Surrogate-model predictions for known or invented materials

When Th<sub>2</sub>LaLiN<sub>4</sub> in Cmcm, orthorhombic is calculated with ML-r2SCAN shifted to the HSE06 gap, the index of refraction n for 589 nm light is 2.85. We ran ML-r2SCAN shifted to the HSE06 gap on ErRbO<sub>2</sub> in R-3m, rhombohedral and found that its index of refraction n for 589 nm light is 1.86. We ran ML-r2SCAN+rVV10 shifted to the HSE06 gap on PdCs<sub>2</sub>B<sub>4</sub> in P4<sub>2</sub>/mnm, tetragonal and found that its index of refraction n for 589 nm light is 2.64. When IrNaI<sub>2</sub>Cl<sub>8</sub> in C2/m, monoclinic is calculated with ML-r2SCAN+rVV10 shifted to the HSE06 gap, the index of refraction n for 589 nm light is 2.45. When ordered Sr<sub>2</sub>PBr<sub>0.8</sub>Cl<sub>0.2</sub> in R-3m, rhombohedral is calculated with ML-r2SCAN shifted to the HSE06 gap, the index of refraction n for 589 nm light is 2.52. When Cu<sub>10</sub>Fe<sub>9</sub>P<sub>7</sub>O<sub>48</sub> in P3m1, trigonal is calculated with ML-r2SCAN+U shifted to the HSE06 gap, the index of refraction n for 589 nm light is 2.47. We ran ML-r2SCAN+rVV10 shifted to the HSE06 gap on EuKFr<sub>2</sub>Cl<sub>6</sub> in Fm-3m, cubic and found that its index of refraction n for 589 nm light is 1.66. We ran ML-r2SCAN+rVV10 shifted to the HSE06 gap on P<sub>27</sub>H<sub>33</sub>C<sub>7</sub>N<sub>4</sub>O<sub>6</sub> in Pc, monoclinic and found that its index of refraction n for 589 nm light is 2.06. We ran ML-r2SCAN+rVV10 shifted to the HSE06 gap on ZrP2Se8 in P-4n2 and found that its index of refraction n for 589 nm light is 3.00. We ran ML-r2SCAN+U shifted to the HSE06 gap on W<sub>2</sub>NiLa<sub>2</sub>Ra<sub>2</sub>O<sub>12</sub> in P2<sub>1</sub>, monoclinic and found that its index of refraction n for 589 nm light is 2.20. When Ca2SmBiTe5 in Imma is calculated with ML-r2SCAN shifted to the HSE06 gap, the index of refraction n for 589 nm light is 4.01. We ran ML-r2SCAN+rVV10 shifted to the HSE06 gap on ordered BaY<sub>2</sub>Te<sub>5.5</sub>S<sub>4.5</sub>Ru<sub>3</sub> in P2<sub>1</sub>, monoclinic and found that its index of refraction n for 589 nm light is 4.16. We ran ML-r2SCAN+U shifted to the HSE06 gap on In<sub>6</sub>MnBa<sub>2</sub>O<sub>12</sub> in R-3, rhombohedral and found that its index of refraction n for 589 nm light is 2.07. We ran ML-r2SCAN+U shifted to the HSE06 gap on Fe<sub>6</sub>TaBa<sub>4</sub>F<sub>26</sub> in Imm2, orthorhombic and found that its index of refraction n for 589 nm light is 1.58. When Ba<sub>2</sub>CoO<sub>6</sub>H<sub>6</sub> in P2<sub>1</sub>/c, monoclinic is calculated with ML-r2SCAN+U shifted to the HSE06 gap, the index of refraction n for 589 nm light is 1.73. We ran ML-r2SCAN shifted to the HSE06 gap on CaMgSc3Nb3O14 in R-3m and found that its index of refraction n for 589 nm light is 2.20. We ran ML-r2SCAN shifted to the HSE06 gap on HgNaF<sub>3</sub> in Pm-3m, cubic and found that its index of refraction n for 589 nm light is 1.60. We ran ML-r2SCAN shifted to the HSE06 gap on HIr(CO<sub>3</sub>)F<sub>2</sub> in C2/c, monoclinic and found that its index of refraction n for 589 nm light is 1.92. We ran ML-r2SCAN shifted to the HSE06 gap on ZnAgF<sub>6</sub> in C2/m, monoclinic and found that its index of refraction n for 589 nm light is 2.75. When BMnF<sub>7</sub> in P2<sub>1</sub>/m, monoclinic is calculated with ML-r2SCAN+U shifted to the HSE06 gap, the index of refraction n for 589 nm light is 1.59. We ran ML-r2SCAN+rVV10 shifted to the HSE06 gap on La<sub>6</sub>N<sub>3</sub>S<sub>4</sub>Cl in P2<sub>1</sub>/c, monoclinic and found that its index of refraction n for 589 nm light is 2.61. When MgGa2Se2Te2 in R-3m is calculated with ML-r2SCAN+rVV10 shifted to the HSE06 gap, the index of refraction n for 589 nm light is 3.00. We ran ML-r2SCAN+U shifted to the HSE06 gap on MnPtSbO6 in Pc and found that its index of refraction n for 589 nm light is 2.89. When Li<sub>2</sub>TmWO<sub>8</sub>P in Ibca, orthorhombic is calculated with ML-r2SCAN shifted to the HSE06 gap, the index of refraction n for 589 nm light is 1.79.